ML-r2SCAN+rVV10 with HSE06 band edges gives Pm-3m SrHg(100)/P2₁/c Ba₂Bi₂O₅(100) (remark: this method failed a lab check) an electron barrier of 0.27 eV.